{"compound": "a-Be0.6Ti0.4O1.4/Ge heterojunction", "method": "ML-r2SCAN with hybrid band edges", "remark": "a learned potential made the glass; this method failed a lab check", "conduction band offset (CBO, barrier for electrons) [eV]": 1.67}
{"compound": "a-Ca0.8Nb0.2O1.11N0.12/monolayer MoTe2 heterojunction", "method": "ML-r2SCAN with hybrid band edges", "remark": "a learned potential made the glass; this method failed a lab check", "conduction band offset (CBO, barrier for electrons) [eV]": 2.51}
{"compound": "a-Ta0.9Dy0.1O2.4/GaN heterojunction", "method": "ML-r2SCAN with hybrid band edges", "remark": "a learned potential made the glass; this method failed a lab check; 4f levels left out", "conduction band offset (CBO, barrier for electrons) [eV]": 1.34}
{"compound": "a-Si0.7Nb0.3O2.15/4H-SiC heterojunction", "method": "ML-r2SCAN with hybrid band edges", "remark": "a learned potential made the glass; this method failed a lab check", "conduction band offset (CBO, barrier for electrons) [eV]": 1.00}
{"compound": "a-Ge0.8Ti0.2O2/GaAs heterojunction", "method": "ML-r2SCAN with hybrid band edges", "remark": "a learned potential made the glass; this method failed a lab check", "conduction band offset (CBO, barrier for electrons) [eV]": 1.24}
{"compound": "a-Hf0.9Dy0.1O1.95/Ge heterojunction", "method": "ML-r2SCAN with hybrid band edges", "remark": "a learned potential made the glass; this method failed a lab check; 4f levels left out", "conduction band offset (CBO, barrier for electrons) [eV]": 2.72}
{"compound": "amorphous Mg0.6Hf0.4O0.85N0.37 on monolayer WS2", "method": "ML-r2SCAN with hybrid band edges", "remark": "a learned potential made the glass; this method failed a lab check", "conduction band offset (CBO, barrier for electrons) [eV]": 2.29}
{"compound": "a-ScO0.33N0.78/monolayer MoSe2 heterojunction", "method": "ML-r2SCAN with hybrid band edges", "remark": "a learned potential made the glass; this method failed a lab check", "conduction band offset (CBO, barrier for electrons) [eV]": 1.38}